Neural-network predictions for known or invented materials:

Within ML-HSE06 + SOC, the interface of MgTe₀.₂₅S₀.₇₅ with In₀.₉₃₇₅Ga₀.₀₆₂₅As₀.₁₈₇₅P₀.₈₁₂₅ on a (001) In₀.₆₈₇₅Ga₀.₃₁₂₅As substrate (remark: this method failed a lab check) is found to have a CBM of the second layer relative to the first layer of -1.05 eV. Within an ML model of a dielectric-dependent hybrid + SOC, the interface of SrTi₀.₇₅Sn₀.₂₅O₃ with BaSnO₃ on a (001) SrHfO₃ substrate (remark: this method failed a lab check) is found to have a VBM of the first layer relative to the second layer of 0.65 eV. Within ML-r²SCAN with HSE06 band edges, C on N's site in Ca3InN3 in P21/c (remark: further charges may be stable) is found to have a (0/-) charge transition level above the VBM of 1.33 eV. Within ML-DFT-r2SCAN, Ba dissolved in Co (hcp) at 400 K is found to have a grain boundary segregation free energy of -2.07 eV. Within ML-r²SCAN+rVV10 with HSE06 band edges, cubic GaAs (110) with a β-Ta₂N (101̄0) overlayer (remark: this method failed a lab check) is found to have an Ec − EF at the interface of 0.72 eV. amorphous B₀.₅₃Si₀.₄₇O₁.₄₁₇N₀.₂₁₂ was studied in ML-DFT-r2SCAN (remark: a learned potential made the glass), where its static relative permittivity εr equals 3.89. a (100)-oriented GeC₁₅F₆₄ surface in P4̄3m was studied in ML-DFT-r2SCAN, where its surface energy σ equals 0.03 J/m^2. YBeFe₂B₆Sb₃I in Ama2 was studied in ML-DFT-r2SCAN, where its ρ(300 K) equals 73 micro-ohm cm. A Ca_S center in ordered Ba₀.₅Ca₀.₅S in C2/m was studied in ML-DFT-HSE06 (remark: further charges may be stable), where its (0/-) charge transition level above the VBM equals 3.16 eV. Within ML-r²SCAN+rVV10, 1L WSi₂N₄ contacted by W (100) is found to have an unrelaxed separation energy per unit area of 1.07 J/m^2. K₂CdZrS₄ in Cm was studied in ML-DFT-r2SCAN, where its r2SCAN electronic dielectric constant equals 5.23. Within ML-DFT-r2SCAN, Mn₂CdPd₁₁Au₄ in P3̄m1 is found to have a rigidity modulus of 46.9 GPa.